Crystal	Space group	System	Functional	Remark	Result
Y6SbP2Se3	C2/m	-	ML-r²SCAN+rVV10	-	shear modulus 53 GPa
DyK3As2S8	C2/c, #15	Co_i center	an ML model of the study of a defect (r²SCAN+rVV10, against HSE06's band edges)	further charges may be stable	defect's formation energy in mid-gap, under the growth that favours it 1.8 eV
Ta	Im-3m	dilute In solute	ML-r2SCAN meta-GGA	-	heat of solution from its element 0.1 eV
Cr3KCs2S3O3	F-43m, #216	-	ML-r²SCAN+rVV10	-	bulk modulus 50 GPa
ScCu2Ga on top of Si(110)	-	-	ML-r²SCAN with HSE06 band edges	this method failed a lab check	electron barrier 0.3 eV
monolayer PdS2 on HfSiS	-	-	ML-r²SCAN+rVV10 with HSE06 band edges	this method failed a lab check	electron barrier 0.8 eV
a-Sn0.5Ge0.24Li0.18In0.08O1.69	-	-	ML-r²SCAN+rVV10	a learned potential made the glass	formation energy -1.8 eV/atom
CaPb3 on Ge(110)	-	-	ML-r²SCAN with HSE06 band edges	this method failed a lab check	electron barrier 0.6 eV
barium bismuth oxide Ba5Bi3O	Pnma, #62	-	ML-HSE06 hybrid DFT	-	predicted band gap 0.0 eV
Nd2CoS2O14Te2	P-1, #2	-	ML-r²SCAN+U and HSE06	-	static permittivity 9
ZnCdTe (6.25% Zn)/CdTe interface on a (001) ZnTe substrate	-	-	ML-HSE06 with spin–orbit coupling	this method failed a lab check	hole barrier from the first layer into the second 0.0 eV
bismuth indium oxide Bi3InO6	R-3, #148	-	ML-r2SCAN meta-GGA	-	static permittivity 29
cesium copper niobium selenide CsCu2NbSe4	Ama2, #40	-	ML-HSE06 hybrid DFT	-	electronic permittivity 5.2
AgMgAsO4	I-4	-	ML-r2SCAN meta-GGA	without LO-TO splitting	top optical phonon 839 cm⁻¹
GaAs/HgZnS (43.75% Hg) interface on a (001) GaAs substrate	-	-	ML-HSE06 with spin–orbit coupling	this method failed a lab check	hole barrier from the first layer into the second 1.0 eV
(010) Ag6B2O7 surface	P-1, #2	-	ML-r2SCAN meta-GGA	-	ionization potential 5.7 eV
intermetallic Sr2AgZn	P-31m, #162	-	ML-r2SCAN meta-GGA	-	predicted band gap 0.0 eV
1L HfSe2 in contact with TaC(100)	-	-	ML-r²SCAN+rVV10	-	unrelaxed work of separation 0.9 J/m²
tetragonal TaO2(110)/cubic ZnS(110)	-	-	ML-r²SCAN+rVV10 with HSE06 band edges	this method failed a lab check	electron barrier 0.9 eV
GeH6S4O16	P2_1/c, #14	-	ML-r²SCAN+U+rVV10 and HSE06	-	static permittivity 5.4
VN	P-62m	-	ML-r2SCAN meta-GGA	-	mean linear thermal expansion at 300 K 5 ppm/K
Al12C5S8	I-4, #82	Pd_S center	an ML model of the study of a defect (r²SCAN+rVV10, against HSE06's band edges, with one trapped carrier's self-interaction removed)	further charges may be stable	defect's formation energy in mid-gap, under the growth that favours it 2.9 eV
amorphous SiO2–HfO2 dielectric stack whose Be–Yb–O interlayer contains 10.9×10¹⁴ cations per square centimetre (50% Be and 50% Yb)	-	-	ML-r2SCAN meta-GGA	a learned potential made the glass; this method failed a lab check; the HfO2 is largely crystalline	threshold shift -0.14 V
Hf5Ge3 on top of CdTe(001)	-	-	ML-r²SCAN with HSE06 band edges	this method failed a lab check	electron barrier 0.4 eV